Output of a DFT surrogate for possibly hypothetical materials:

At the ML-r2SCAN+rVV10 level, amorphous Al2O3-TiO2-ZrO2-TeO2 (30.9 mol% TiO2, 18.8 mol% ZrO2 and 16.1 mol% TeO2, balance Al2O3) (remark: a learned potential made the glass) shows a mass density of 4.10 g/cm^3.
According to ML-r2SCAN+rVV10, amorphous Zr0.83Hf0.14Si0.03O2 (remark: a learned potential made the glass) has a mass density of 6.00 g/cm^3.
At the ML-r2SCAN+rVV10 level, amorphous HfO2-SiO2-La2O3-TiO2 (37.1 mol% SiO2, 12.4 mol% La2O3 and 7.9 mol% TiO2, balance HfO2) (remark: a learned potential made the glass) shows a mass density of 6.00 g/cm^3.
According to ML-r²SCAN, amorphous Hf68B17Ta15 (remark: a learned potential made the glass) has a mass density of 13.53 g/cm^3.
According to ML-r2SCAN+rVV10, amorphous WO3/Bi2O3-doped TiO2 (15.2 mol% WO3 and 8.7 mol% Bi2O3) (remark: a learned potential made the glass) has a mass density of 5.38 g/cm^3.
At the ML-r²SCAN level, amorphous Zr0.4Si0.6 (remark: a learned potential made the glass) shows a mass density of 5.14 g/cm^3.
At the ML-r2SCAN+rVV10 level, amorphous Si0.9Ga0.1O0.78N0.78 (remark: a learned potential made the glass) shows a mass density of 2.92 g/cm^3.
According to ML-r2SCAN+rVV10, amorphous SiO2-B2O3-HfO2 (16.7 mol% HfO2 and 11.1 mol% B2O3, balance SiO2) (remark: a learned potential made the glass) has a mass density of 3.06 g/cm^3.
At the ML-r2SCAN+rVV10 level, amorphous Zn61Al33Si6 oxide (remark: a learned potential made the glass) shows a mass density of 4.37 g/cm^3.
According to ML-r2SCAN+rVV10, amorphous ZrO2-La2O3-SiO2 (33.5 mol% SiO2 and 19.8 mol% La2O3, balance ZrO2) (remark: a learned potential made the glass) has a mass density of 5.01 g/cm^3.
According to ML-r2SCAN+rVV10, amorphous TiO2-MgO (29 mol% MgO, balance TiO2) (remark: a learned potential made the glass) has a mass density of 3.75 g/cm^3.
At the ML-r2SCAN+rVV10 level, amorphous Se71Sb25C4 (remark: a learned potential made the glass) shows a mass density of 4.85 g/cm^3.